# Predictions of a model fitted to DFT for real and hypothetical materials

Within ML-DFT (r2SCAN), amorphous SiO2/HfO2 with an oxide layer of Ra (remark: a learned potential made the glass; this method failed a lab check; the HfO2 is largely crystalline) is found to have a threshold voltage shift ΔVth of -1.120 V.